| formula | theory | remark | hole barrier from the first layer into the second [eV] |
|---|---|---|---|
| interface of AlAsSb (87.5% Sb) with AlGaSb (37.5% Al), strained to AlP0.125Sb0.875 (001) | ML-HSE06 with spin–orbit coupling | this method failed a lab check | -0.38 |
| interface of InGaAs (93.75% In) with AlAsSb (31.25% Sb), strained to In0.375Al0.625As (001) | ML-HSE06 with spin–orbit coupling | this method failed a lab check | 0.29 |
| interface of In0.3125Ga0.6875As0.5625Sb0.4375 with In0.125Ga0.875As0.875P0.125, strained to In0.1875Al0.8125As (001) | ML-HSE06 with spin–orbit coupling | this method failed a lab check | 0.63 |
| interface of InAsP (87.5% P) with In0.1875Ga0.8125As0.6875Sb0.3125, strained to InP (001) | ML-HSE06 with spin–orbit coupling | this method failed a lab check | -0.66 |
| interface of In0.1875Ga0.8125As0.3125P0.6875 with Si, strained to GaAs (110) | ML-HSE06 with spin–orbit coupling | this method failed a lab check | -0.14 |
| In0.0625Al0.5Ga0.4375As/In0.875Al0.125As on InAs(110) | ML-HSE06 with spin–orbit coupling | this method failed a lab check | 0.08 |
| interface of In0.5Ga0.5As0.25P0.75 with CdMgS (62.5% Cd), strained to Al0.125Ga0.875As (001) | ML-HSE06 with spin–orbit coupling | this method failed a lab check | 1.42 |
| interface of InAlAs (18.75% In) with AlPSb (56.25% Sb), strained to InP (001) | ML-HSE06 with spin–orbit coupling | this method failed a lab check | -0.30 |
| Ge/GaAs0.875Sb0.125 on GaAs(001) | ML-HSE06 with spin–orbit coupling | this method failed a lab check | 0.35 |
| interface of InAlP (37.5% In) with SiGe (81.25% Ge), strained to Si (001) | ML-HSE06 with spin–orbit coupling | this method failed a lab check | -1.22 |
| interface of HgZnS (37.5% Hg) with GaAsP (43.75% P), strained to AlAs0.875Sb0.125 (110) | ML-HSE06 with spin–orbit coupling | this method failed a lab check | -0.91 |
| interface of AlSb with AlAsSb (87.5% Sb), strained to GaSb (110) | ML-HSE06 with spin–orbit coupling | this method failed a lab check | 0.10 |
| interface of InAlP (87.5% In) with In0.4375Ga0.5625As0.75Sb0.25, strained to GaSb (110) | ML-HSE06 with spin–orbit coupling | this method failed a lab check | -0.58 |
| interface of InGaP (50% In) with Al0.3125Ga0.6875As0.6875P0.3125, strained to GaAs (001) | ML-HSE06 with spin–orbit coupling | this method failed a lab check | -0.20 |
| interface of HgCdTe (62.5% Hg) with HgCdTe (31.25% Hg), strained to MgSe0.3125Te0.6875 (110) | ML-HSE06 with spin–orbit coupling | this method failed a lab check | 0.15 |
| InAs/Al0.625Ga0.375As0.125Sb0.875 on In0.375Ga0.625As(110) | ML-HSE06 with spin–orbit coupling | this method failed a lab check | -0.37 |
| interface of GaAsSb (87.5% Sb) with In0.25Al0.75As0.75Sb0.25, strained to InAs (001) | ML-HSE06 with spin–orbit coupling | this method failed a lab check | 0.56 |
| interface of CdMgSe (81.25% Cd) with GaSb, strained to In0.125Al0.875Sb (001) | ML-HSE06 with spin–orbit coupling | this method failed a lab check | -1.54 |
| In0.5625Ga0.4375As0.75Sb0.25/GaAs0.8125Sb0.1875 on Si0.78125Ge0.21875(001) | ML-HSE06 with spin–orbit coupling | this method failed a lab check | 0.29 |
| interface of InGaAs (37.5% In) with SiGe (75% Ge), strained to Si0.1875Ge0.8125 (001) | ML-HSE06 with spin–orbit coupling | this method failed a lab check | -0.16 |
| In0.375Ga0.625P/Zn0.8125Mg0.1875Se on GaAs(001) | ML-HSE06 with spin–orbit coupling | this method failed a lab check | 0.59 |
| interface of In0.625Al0.375As0.375P0.625 with In0.5625Al0.4375As0.625P0.375, strained to InP (001) | ML-HSE06 with spin–orbit coupling | this method failed a lab check | -0.05 |
| interface of InGaAs (43.75% In) with In0.6875Al0.1875Ga0.125As, strained to In0.36Ga0.64As (001) | ML-HSE06 with spin–orbit coupling | this method failed a lab check | 0.02 |
| In0.75Al0.25Sb/In0.6875Ga0.3125Sb on GaSb(001) | ML-HSE06 with spin–orbit coupling | this method failed a lab check | -0.09 |
| interface of SiGe (9.375% Ge) with SiGe (25% Ge), strained to Si0.5Ge0.5 (001) | ML-HSE06 with spin–orbit coupling | this method failed a lab check | -0.07 |
| interface of SiGe (25% Ge) with SiGe (12.5% Ge), strained to Si0.6875Ge0.3125 (001) | ML-HSE06 with spin–orbit coupling | this method failed a lab check | 0.07 |
| interface of InAsP (43.75% P) with In0.4375Ga0.5625As0.25Sb0.75, strained to InP (001) | ML-HSE06 with spin–orbit coupling | this method failed a lab check | -0.89 |
| interface of Al0.0625Ga0.9375As0.375P0.625 with AlAsP (37.5% P), strained to AlAs0.375Sb0.625 (001) | ML-HSE06 with spin–orbit coupling | this method failed a lab check | 0.47 |
| interface of InP with AlGaAs (50% Al), strained to GaAs (001) | ML-HSE06 with spin–orbit coupling | this method failed a lab check | -0.02 |
| interface of InAs with Al0.375Ga0.625As0.0625Sb0.9375, strained to InAs (001) | ML-HSE06 with spin–orbit coupling | this method failed a lab check | -0.42 |
| interface of MgSeTe (37.5% Te) with In0.4375Al0.4375Ga0.125As0.8125Sb0.1875, strained to InP (110) | ML-HSE06 with spin–orbit coupling | this method failed a lab check | -1.08 |
| InP/Cd0.125Mg0.875Se on Si0.5Ge0.5(001) | ML-HSE06 with spin–orbit coupling | this method failed a lab check | 1.21 |